Machine-learning estimates, not calculations

Q: What does surrogate r²SCAN+rVV10 give for hexagonal La(0001) on an orthorhombic TaB(111) substrate?
A: The interfacial work of separation is 3.02 J m⁻².